Machine-learning estimates, not calculations

Hf(0001)/ZrRu(110) by ML-r2SCAN+rVV10 => separation work 4.05 J/m2
Pt(111)/Cu2ZnSiTe4(110) by ML-r2SCAN+rVV10 (remark: this method failed a lab check: work of separation) => separation work 1.49 J/m2
Hf3Si2(111)/NbRu(111) by ML-r2SCAN+rVV10 => separation work 4.46 J/m2
Tc(0001)/RbCaF3(100) by ML-r2SCAN+rVV10 (remark: this method failed a lab check: work of separation) => separation work 0.65 J/m2
TiIr3(111)/SrAl4O7(100) by ML-r2SCAN+rVV10 (remark: this method failed a lab check: work of separation) => separation work 1.35 J/m2
NdGa2(0001)/La2O2S(0001) by ML-r2SCAN+rVV10 (remark: this method failed a lab check: work of separation) => separation work 1.78 J/m2
fcc Co(100)/YCo5(0001) by ML-r2SCAN+rVV10 => separation work 4.21 J/m2
Rh(111) on ReB2(11−20) (rhenium diboride structure) by ML-r2SCAN+rVV10 (remark: this method has passed no lab check, and failed one on pairs that react) => ideal work of separation (W_sep) 5.24 J/m2
YB2(10-11)/Gd2BiO2(101) by ML-r2SCAN+rVV10 => separation work 1.67 J/m2
PdS(101)/CaF2(110) by ML-r2SCAN+rVV10 => separation work 0.5 J/m2
monoclinic MoO2(10-1)/Na3As(0001) by ML-r2SCAN+rVV10 (remark: this method failed a lab check: work of separation) => separation work 0.83 J/m2
NbB(111)/SrTa2O6(100) by ML-r2SCAN+rVV10 (remark: this method failed a lab check: work of separation) => separation work 1.5 J/m2